ML-r2SCAN predicts that the (211) face of hafnium phosphide Hf3P (I-4) has a surface energy of 2.09 J/m².
ML-r²SCAN+rVV10 predicts that the (31-2) face of SiF4 (C2/c) has an ionization potential of 10.27 eV.
ML-r2SCAN predicts that an isolated S solute atom in bcc Mo has a heat of solution from its element of 1.24 eV.
ML-r²SCAN+rVV10 predicts that amorphous Si56K29Ba15 oxide (remark: a learned potential made the glass) has a Young's modulus of 42.0 GPa.
ML-r²SCAN with HSE06's shift gives amorphous Ti54Cu46 oxide (remark: a learned potential made the glass; this method failed a lab check) a predicted Tauc gap of 3.71 eV.
ML-HSE06 gives a cobalt interstitial in yttrium selenide Y2Se3 (Fddd) (remark: further charges may be stable) a transition level above valence band (+1/0) of 1.86 eV.
ML-r2SCAN predicts that Ti20Si5C32 (P-62m) has a predicted band gap of 0.00 eV.
ML-r2SCAN gives a dilute Co solute in W (Im-3m) a heat of solution from its element of 1.19 eV.
ML-HSE06 with spin–orbit coupling gives the InAs/InP0.9375As0.0625 heterojunction on InP(001) (remark: this method failed a lab check) an electron barrier from the first layer into the second of 0.45 eV.
ML-r2SCAN predicts that a dilute Cu solute in Pt (Fm-3m) has a heat of solution from its element of -0.45 eV.
ML-r2SCAN gives melt-quenched amorphous Mg-Ta-Cu (14 at.% Ta and 6 at.% Cu, balance Mg) (remark: a learned potential made the glass) a formation energy of 0.18 eV/atom.
an ML model of a dielectric-dependent hybrid with spin–orbit coupling predicts that the SrTi0.75Sn0.25O3/KNbO3 heterojunction on AgNbO3(001) (remark: this method failed a lab check) has an electron barrier from the first layer into the second of -0.82 eV.
ML-RPBE gives the (0001) face of MgCr3CdGaSe8 (R-3m) an adsorption energy of H by RPBE of 0.07 eV.
an ML model of the study of adsorption in HSE06+D4 (starting from r²SCAN's structures) predicts that the (20-1) face of intermetallic Th2Hf (C2/m) has an adsorption energy of H by HSE06+D4 of -1.03 eV.
ML-r²SCAN with HSE06 band edges predicts that nitrogen replacing oxygen in Si5O(PO4)6 (R-3) (in the growth that favours it most) (remark: further charges may be stable) has a formation energy with Fermi level in mid gap of 1.27 eV.
ML-r²SCAN with HSE06's shift predicts that amorphous Si77Ir23 oxynitride with 11% N (remark: a learned potential made the glass; this method failed a lab check) has a predicted Tauc gap of 4.43 eV.
ML-HSE06 gives the (20-1) face of Ba2Sb2O2Te3 (C2/m) (from the bulk band edges) an ionization potential of 4.50 eV.
ML-HSE06 with spin–orbit coupling gives the In0.5Al0.5As0.5625P0.4375/In0.625Al0.375As0.625P0.375 heterojunction on InP(001) (remark: this method failed a lab check) a hole barrier from the first layer into the second of -0.06 eV.
ML-r²SCAN+rVV10 predicts that a dilute Mg solute in Bi (R-3m) has a heat of solution from its element of 0.38 eV.
ML-DD-r²SCANH with spin-orbit coupling predicts that the silver tungsten selenide Ag2WSe4 (Fd-3m) has a predicted band gap of 1.58 eV.
ML-r²SCAN+U gives the lithium iron fluoride Li2FeF4 (P42/mnm) a predicted band gap of 3.52 eV.
ML-r²SCAN on a learned potential's paths predicts that barium vacancy migration in barium titanium sulfide BaTiS3 (Pm-3m) (ion charge: 2, path: the easiest) has a migration barrier of 2.67 eV.
ML-r²SCAN on a learned potential's paths gives rubidium vacancy migration in Rb4HfSiO6 (P1) (ion charge: 1, path: the easiest) a migration barrier of 0.41 eV.
ML-r2SCAN predicts that amorphous Al42La34Si24 oxide (remark: a learned potential made the glass) has a formation energy of -3.32 eV/atom.